Surrogate-model predictions

The Ag_Zr substitutional defect next to the O_Hf substitutional defect in HfZrO4 in Pc (an ordered alloy) was studied in surrogate HSE06, where its binding energy associated with Ag_Zr(-1) + O_Hf(+2) → Ag_Zr–O_Hf(+1) equals 1.31 eV.
A single As atom replacing O immediately neighbouring W at a site normally held by Hf in monoclinic HfO2 in P21/c was studied in estimated HSE06, where its binding energy of the complex formed via As_O(-1) + W_Hf(+1) → As_O–W_Hf(0) equals 1.21 eV.
N on O's site next to interstitial C in α-quartz SiO2 was studied in surrogate HSE06, where its binding energy with pair and constituents neutral equals 3.19 eV.
A nearest-neighbor pair of Te at a S site and a Cu_W substitution in bulk 2H-WS2 was studied in surrogate HSE06 (remark: shallow levels aren't counted), where its energy of the 0/-1 transition above the valence band top equals 0.27 eV.